Q: What does ML-HSE06 give for Na8NbAt3O5 [I4/mmm]?
A: The high-frequency dielectric constant is 3.4.

Q: What does ML-r2SCAN+U and HSE06 give for AgCrO2 [R-3m]?
A: The high-frequency dielectric constant is 5.9.

Task: estimate the ML-r2SCAN result for Na4Ti5O12 [P-3].
Answer: optical dielectric constant calculated with r2SCAN 4.6

Q: What does ML-r2SCAN give for F6Na2Rh [P42/mnm]?
A: The high-frequency dielectric constant is 2.4.

Task: estimate the ML-HSE06 result for As2BaO8Zr [P-3m1].
Answer: high-frequency dielectric constant 3.0

Task: estimate the ML-HSE06 result for C18H12Ti6O4Zn [C2].
Answer: high-frequency dielectric constant 4.6

Task: estimate the ML-r2SCAN and HSE06 result for Ge2S6Si [Ibam].
Answer: high-frequency dielectric constant 4.9

Task: estimate the ML-HSE06 result for BaHf2O5 [C2].
Answer: high-frequency dielectric constant 3.8

Task: estimate the ML-HSE06 result for B4O12PdPtSr2 [Cm].
Answer: high-frequency dielectric constant 4.3

Task: estimate the ML-HSE06 result for O6SbTiY [P-1].
Answer: high-frequency dielectric constant 4.0

Task: estimate the ML-HSE06 result for Ca3Fe3N5 [P-1].
Answer: high-frequency dielectric constant 7.2

Q: What does ML-HSE06 give for SrMoTeO6 [P312]?
A: The high-frequency dielectric constant is 4.2.